Crystal & Symmetry & Case & Method & Remark & Result \\
\hline
β-Ga₂O₃ (001)/ZrIr₃ interface & - & - & ML-r2SCAN with HSE06 band edges & this method failed a lab check & ΦBn 0.3 eV \\
amorphous Si45Al24Y24Mg7 oxynitride with 27% N & - & - & an ML model of a learned potential & - & density (d) 3.5 g/cm3 \\
BaLaAuSe₃ & Cmcm, orthorhombic & gold vacancy (V_Au) & ML-HSE06 hybrid DFT & further charges may be stable & (0/−) acceptor level above the valence band 0.0 eV \\
Cr in contact with amorphous HfSiO₄ & - & - & ML-r2SCAN meta-GGA & a learned potential made the glass & unrelaxed interfacial separation energy per unit area 1.9 J/m^2 \\
monoclinic Y₂MoO₆ & - & - & ML-HSE06 hybrid DFT & - & estimated VBM–CBM gap 3.4 eV \\
Y0.5Bi0.5ScO3/KTa0.5Sb0.5O3 on SrTiO3(001) & - & - & an ML model of a dielectric-dependent hybrid + SOC & this method failed a lab check & barrier height for holes going from Y₀.₅Bi₀.₅ScO₃ to KTa₀.₅Sb₀.₅O₃ 1.5 eV \\
Ge₂TeSe & Pm, monoclinic & substitutional cobalt on the germanium site (Co_Ge), at the chemical potential limit most favorable to the defect & ML-r2SCAN+rVV10 with HSE06 band edges & further charges may be stable & ΔHf (EF = E_VBM + Eg/2) 0.8 eV \\
amorphous Te49Ti48Zr3 oxide & - & - & ML-r2SCAN+rVV10 & a learned potential made the glass & Young's modulus E 66 GPa \\
VTcC & P3m1, trigonal & - & ML-r2SCAN meta-GGA & - & formation energy -0.3 eV atom⁻¹ \\
Pm-3m BaZrO3(100) on P63/mmc BN(0001) & - & - & ML-r2SCAN+rVV10 & this method failed a lab check & separation work 0.5 J/m^2 \\
CsMg₃ & Fm-3m, cubic & - & ML-r2SCAN meta-GGA & - & plasma energy 4.1 eV \\
Ca10Hg6Pd5 & Fddd & - & ML-r2SCAN meta-GGA & - & plasma energy 3.0 eV \\
Rb₃Y₆Sb₂PTe₆ & P-31m, trigonal & (2-1-12) surface & ML-r2SCAN+rVV10 & - & E_vac − E_VBM 4.0 eV \\
PaMnFeCoSi₄ & P1, triclinic & - & ML-r2SCAN meta-GGA & - & formation energy -0.5 eV atom⁻¹ \\
ZrRh₂ & Pnma, orthorhombic & (110) surface & ML-r2SCAN meta-GGA & - & E_surf 2.2 J/m^2 \\
Au₄SiBi & Cmcm, orthorhombic & - & ML-r2SCAN meta-GGA & - & plasma energy 4.8 eV \\
LaAuZn & Pnma & - & ML-r2SCAN meta-GGA & - & formation energy -0.7 eV atom⁻¹ \\
amorphous Si47La26P20Ni7 oxide & - & - & ML-r2SCAN+rVV10 & a learned potential made the glass & formation energy E_f -3.1 eV atom⁻¹ \\
stack of two TaOTe monolayers & - & - & ML-r2SCAN+rVV10 & this method failed a lab check & interfacial work of separation 0.35 J/m^2 \\
Rb₂MgSiSe₄ & Pc, monoclinic & neutral selenium vacancy (V_Se), Se-rich limit & ML-r2SCAN+U & - & E_form 2.7 eV \\
Si (100)/ScH₂ interface & - & - & ML-r2SCAN with HSE06 band edges & this method failed a lab check & ΦBn 0.1 eV \\
Ra5LaO6 & C2/m & - & ML-r2SCAN meta-GGA & - & bulk elastic modulus 72 GPa \\
La₅ScAg₂Se₇S₃ & Pc, monoclinic & - & ML-r2SCAN+rVV10 & without LO-TO splitting & ω_max(Γ) 303 1/cm \\
Mg₃Rh₄Cu & Pmmm, orthorhombic & - & ML-r2SCAN meta-GGA & - & plasma energy 5.8 eV \\